ML-r2SCAN+rVV10 gives an orthorhombic NiSi (001)/trigonal GaAsO4 (01-12) stack (remark: this method failed a lab check) an ideal work of separation of 1.90 J/m2.
ML-r²SCAN gives the (110) orthorhombic Al1 O3 Y1 surface in Pmc2_1 (from the bulk band edges) an ionization energy of 6.65 eV.
ML-r²SCAN predicts that amorphous Sb43La37Al20 oxide (remark: a learned potential made the glass) has an E_form of -2.73 eV per atom.
an ML model of a learned potential gives amorphous Mg55As45 oxide a mass density (ρ) of 3.50 g/cm^3.
ML-r²SCAN predicts that the (0001) trigonal Be2 C3 Ti2 surface in P-3 has a surface energy σ of 1.56 J/m2.
ML-HSE06 gives orthorhombic As2 Ba1 Mn2 O8 in Cmcm an estimated E_gap of 3.71 eV.
ML-HSE06 + SOC gives In0.1875Al0.1875Ga0.625As/GaAs on GaAs(001) (remark: this method failed a lab check) a CBO (second layer − the first layer) of 0.00 eV.
ML-r2SCAN+U gives the (001) triclinic Cr1 O24 P6 Sn2 V3 surface in P1 a surface energy σ of 0.49 J/m2.
ML-r2SCAN+rVV10 with HSE06 band edges gives trigonal CaZn2As2 (0001) grown on tetragonal MnO2 (100) a VBO (film − the substrate) of 1.57 eV.
ML-DD-RSH-CAM gives N vacancy in C5H4N4S in Ibam (remark: further charges may be stable) a transition level ε(+1/0) measured from the VBM of 1.51 eV.
an ML model of a dielectric-dependent hybrid + SOC gives K0.5Ag0.5Ta0.5Nb0.5O3/CaGe0.25Hf0.75O3, pseudomorphic on LaGaO3(001) (remark: this method failed a lab check) a VBO (first layer − the second layer) of 0.74 eV.
ML-r2SCAN+rVV10 predicts that orthorhombic Ag1 Mo2 S6 Ta1 in Cmc2_1 has a hole mass of 1.17 mₑ.
ML-r2SCAN+rVV10 with HSE06 band edges predicts that a vacancy on the Te sublattice (V(Te)) in cubic Mg3 Te4 Zn1 in P-43m (in the growth that favours it most) (remark: further charges may be stable) has a formation energy (EF = Eg/2) of 2.78 eV.
ML-RPBE predicts that the (101) tetragonal Hf4 Mg1 N5 surface in I4/m has an energy of adsorption of OH (GGA-RPBE) of -1.91 eV.
ML-r2SCAN+rVV10 predicts that non-crystalline S0.47Sb0.36Zr0.17 (remark: a learned potential made the glass) has an E_form of -0.60 eV per atom.
ML-HSE06, on the structure from r2SCAN predicts that RbNa3Re2O9 in C2/c has a high-frequency dielectric constant ε∞ of 2.64.
ML-r2SCAN+rVV10 with HSE06 band edges gives hexagonal BeO (10-10) grown on orthorhombic PbCl2 (001) a VBO (film − the substrate) of -0.78 eV.
ML-r²SCAN predicts that tetragonal Ag1 B4 Ir2 O1 Os2 in P-4m2 has a G-modulus of 103 GPa.
ML-BEEF-vdW, on RPBE's structures gives the (10-2) monoclinic Au11 Ga12 Mg6 Re1 Sc6 surface in Pm a S adsorption energy (BEEF-vdW) of -2.04 eV.
ML-r²SCAN predicts that monoclinic Ag3 Au5 Cu4 Sn4 in Pm has an E_form of 0.00 eV per atom.
ML-r2SCAN+rVV10 gives tetragonal As2 Ge1 La4 in I-42d a bare plasma frequency ωpl of 1.87 eV.
ML-r²SCAN gives monoclinic La2 O6 Rb3 Y1 in C2/m a static εr of 18.5.
ML-r²SCAN gives ZrZnAgGa in C222 a bulk modulus K of 113 GPa.
ML-r2SCAN on a learned potential's paths gives O migration by the vacancy mechanism in SrTiO3 in Pna21 (charge: -2, path: the easiest) a migration energy of 0.46 eV.